Estimates for ideal, clean interfaces

## Re(10-10) on a Nb6C5(021) substrate
estimated r2SCAN+rVV10 results
work of separation W_sep: 5.09 J/m2

## MnIr(112) on a c-BN(100) substrate
estimated r2SCAN+rVV10 results
remark: this method failed a lab check: work of separation
work of separation W_sep: 3.25 J/m2

## TiTe2(0001) on a cubic GaN(111)B substrate
estimated r2SCAN+rVV10 results
remark: this method failed a lab check: work of separation
work of separation W_sep: 0.58 J/m2

## Ti2InN(0001) on an AlB2-type YSi2(11-20) substrate
estimated r2SCAN+rVV10 results
work of separation W_sep: 3.26 J/m2

## hexagonal NbN(10-10) on a GaP(100) substrate
estimated r2SCAN+rVV10 results
remark: this method failed a lab check: work of separation
work of separation W_sep: 1.32 J/m2

## B6As(01-12) on an AlGaN2(110) [wurtzite (10-10)] substrate
estimated r2SCAN+rVV10 results
work of separation W_sep: 2.92 J/m2

## VTc(110) on a TlBiS2(10-11) substrate
estimated r2SCAN+rVV10 results
remark: this method failed a lab check: work of separation
work of separation W_sep: 2.18 J/m2

## NbB2(10-11) on a ZnTe(110) substrate
estimated r2SCAN+rVV10 results
remark: this method failed a lab check: work of separation
work of separation W_sep: 0.91 J/m2

## ScSi(010) on a Mo3Ge(100) substrate
estimated r2SCAN+rVV10 results
work of separation W_sep: 2.87 J/m2

## interface between Pt(001) and NiSi(210)
estimated r2SCAN+rVV10 results
remark: this method has passed no lab check, and failed one on pairs that react
work of separation W_sep: 4.2 J/m2

## Pm-3m MgAg(100) on R-3 SbI3(10-11)
estimated r2SCAN+rVV10 results
remark: this method failed a lab check: work of separation
work of separation W_sep: 1.45 J/m2

## Gd3NbO7(111) on a CuAlS2(101) substrate
estimated r2SCAN+rVV10 results
work of separation W_sep: 1.4 J/m2

## CaF2(110) on a Ba4Sb2O(001) substrate
estimated r2SCAN+rVV10 results
work of separation W_sep: 0.42 J/m2

## Ag3Sn(100) on a Ca(110) substrate
estimated r2SCAN+rVV10 results
work of separation W_sep: 1.81 J/m2

## bcc W(110) on a Nb5Ge3(211) substrate
estimated r2SCAN+rVV10 results
work of separation W_sep: 4.62 J/m2

## interface between Al3Sc(111) and LaPO4(001)
estimated r2SCAN+rVV10 results
remark: this method failed a lab check: a work of adhesion's change between two substrates
work of separation W_sep: 0.83 J/m2

## cubic ZnS(111)A on a Si(111) substrate
estimated r2SCAN+rVV10 results
work of separation W_sep: 1.53 J/m2

## VIr3(100) on a monoclinic BiVO4(010) substrate
estimated r2SCAN+rVV10 results
remark: this method failed a lab check: work of separation
work of separation W_sep: 2.5 J/m2

## InSb(110) on a SmSF(001) substrate
estimated r2SCAN+rVV10 results
work of separation W_sep: 0.34 J/m2

## Hf(0001) on a ZnSe(110) substrate
estimated r2SCAN+rVV10 results
remark: this method failed a lab check: work of separation
work of separation W_sep: 2.35 J/m2

## Cmcm TiSi2(010) on Cmce Ta3I7(001)
estimated r2SCAN+rVV10 results
remark: this method failed a lab check: work of separation
work of separation W_sep: 0.77 J/m2

## Im-3m Fe(110) on P-43m Cu3NbSe4(110)
estimated r2SCAN+rVV10 results
remark: this method failed a lab check: work of separation
work of separation W_sep: 1.25 J/m2

## YH2(111) on a GaAsO4(0001) substrate
estimated r2SCAN+rVV10 results
remark: this method failed a lab check: work of separation
work of separation W_sep: 2.14 J/m2

## bcc W(100) on a TaB2(10-11) substrate
estimated r2SCAN+rVV10 results
work of separation W_sep: 4.53 J/m2